Estimated by a model fitted to DFT

crystal; space group; case; method; remark; result
hafnon, HfSiO4; -; C(i) carrying total charge 0; ML-r2SCAN; -; migration energy 1.7 eV
cubic ZnS; -; F on S's site next to interstitial Be; ML-predicted HSE06; shallow levels aren't counted; thermodynamic charge transition level (+3/+1) from the valence band 1.38 eV
wurtzite GaN; -; Ga_i interstitial beside Fe on the Ga site; estimated HSE06; -; energy released by the reaction Fe_Ga(0) + Ga_i(+3) → Fe_Ga–Ga_i(+3) 1.03 eV
monoclinic HfO2; -; Al on Hf's site next to Be on Hf's site; estimated HSE06; -; binding energy (positive if they attract) (between neutral defects) 1.5 eV
LaAlO3; R-3c; interstitial Ni atom, q = 0, rhombohedral; ML-estimated r2SCAN; -; activation energy for migration 1 eV
MgO; Fm-3m; Zr at a site normally held by Mg as a nearest neighbour of Sc substituting for Mg; estimated HSE06; shallow levels aren't counted; transition level above valence band (+2/+1) 4.94 eV
zinc-blende InP; -; missing phosphorus atom next to an extra, interstitial sodium atom; ML-predicted HSE06; shallow levels aren't counted; +2/0 level, VBM-referenced 0.8 eV
diamond cubic Si; -; Pd on Si's site next to interstitial Co; ML-HSE06; -; binding energy at E_F = the valence band's top 0.19 eV
C; -; interstitial Zn atom with charge +2, diamond-cubic; ML-r2SCAN; -; activation energy for migration 1.3 eV
Pt; Fm-3m; In_Pt bound to a nearest-neighbour Pt vacancy, fcc; estimated r2SCAN; -; kinetic barrier to long-range diffusion 1.62 eV
monoclinic ZrO2; -; complex of tungsten replacing a zirconium atom and a fluorine interstitial; ML-predicted HSE06; shallow levels aren't counted; -1/-2 charge-state transition energy above the VBM 4.93 eV
cubic BAs; F-43m; niobium on the boron site paired with a hydrogen atom at an interstitial site; ML-HSE06; shallow levels aren't counted; +1/0 level below the conduction band minimum 0.71 eV